Properties predicted by machine learning (not first-principles results):

Formula, Space group, Method, Static k value
Pb2Ta(CO3)3F, #11, ML-r²SCAN, 22.4
radium telluride, #221, ML-r²SCAN and r²SCAN+rVV10, 18.2
Ca2OsO6, #136, ML-r²SCANh, 18.0
Ca12Se3SO24, #1, ML-HSEsol, 12.0
MgTi2O5, Pc, ML-HSE, 27.5
BaMg5As4, #164, ML-r²SCAN, 21.1
CaMg5Sb4, #12, ML-r²SCAN and r²SCAN+rVV10, 21.9
Ho2ZnZrO6, #14, ML-r²SCANh, 25.4
NiTi4O10, #88, ML-r²SCAN, 61.6
MgGa2GeP4, #82, ML-r²SCAN, 11.3
MgSc2NbO6, #1, ML-r²SCAN+U and HSE06, 18.0
LiAlTi2O6, #146, ML-r²SCAN, 23.1
AgMg2GaSe4, #121, ML-r²SCANh, 7.7
thorium nitride chloride, #129, ML-r²SCAN, 22.3
Ac2SiO4(CN2), #2, ML-r²SCAN, 13.0
Ba2SnTe4, Ama2, ML-r²SCAN+rVV10, 12.5
BaAl2SiO3N2, #19, ML-r²SCANh, 11.6
LiTaF6, R-3, ML-r²SCAN, 6.03
Na2Ca3Si3O10, #15, ML-r²SCAN, 8.3
ZnP2F12, P-1, ML-r²SCAN+U+rVV10 and HSE06, 4.25
BaSrCa2O4, #29, ML-r²SCAN and r²SCAN+rVV10, 16.3
SrSnAs2, #14, ML-r²SCAN, 18.2
CuFe2SiSe4, #121, ML-r²SCAN+U and PBEsol+U, 11.7
Tl3BTe3, #11, ML-r²SCAN, 32.4